Approximate values from a learned model (not simulated directly)

When Na<sub>2</sub>Se<sub>2</sub> (No. 194) is calculated with ML-HSE06 hybrid DFT, the optical dielectric constant is 4.52.
We ran ML-r2SCAN meta-GGA on Li4As2O7 (P-1) and found that its optical dielectric constant is 2.62.
We ran ML-HSE06, on the structure from r2SCAN+U on V<sub>2</sub>TaAlO<sub>8</sub> (No. 6) and found that its optical dielectric constant is 4.82.
When SnGeBiAsW<sub>4</sub>Se<sub>8</sub> (No. 63) is calculated with ML-HSE06 hybrid DFT, the optical dielectric constant is 15.6.
When Bi<sub>2</sub>RuO<sub>12</sub> (No. 123) is calculated with ML-r2SCAN meta-GGA, the r2SCAN-calculated ε<sub>inf</sub> is 5.73.
We ran ML-r2SCAN meta-GGA on La<sub>2</sub>ScTaO<sub>7</sub> (No. 74) and found that its r2SCAN-calculated ε<sub>inf</sub> is 4.58.
When Ca<sub>3</sub>Al<sub>2</sub>P<sub>2</sub>S<sub>3</sub>O<sub>20</sub> (No. 63) is calculated with ML-r2SCAN meta-GGA, the r2SCAN-calculated ε<sub>inf</sub> is 2.59.
We ran ML-r2SCAN+U+rVV10 and HSE06 on CuSeO<sub>4</sub>·5H<sub>2</sub>O (No. 2) and found that its optical dielectric constant is 2.44.
When BaGa<sub>2</sub>GeS<sub>6</sub> (No. 1) is calculated with ML-HSE06 hybrid DFT, the optical dielectric constant is 5.10.
We ran ML-r2SCAN and r2SCAN+rVV10 on SiNiSn<sub>2</sub>Ge<sub>2</sub>O<sub>9</sub> (No. 2) and found that its optical dielectric constant is 4.04.
When Li<sub>3</sub>CeAsSe<sub>7</sub>F<sub>16</sub> (No. 150) is calculated with ML-HSE06 hybrid DFT, the optical dielectric constant is 3.34.
When FeO(ClO<sub>4</sub>) (No. 15) is calculated with ML-HSE06 hybrid DFT, the optical dielectric constant is 3.58.